# Neural-network predictions for real and hypothetical materials (not simulated directly)

When GeTa2O7 [Pnma] is calculated with ML-HSE06, the enthalpy of formation is -2.55 eV/atom.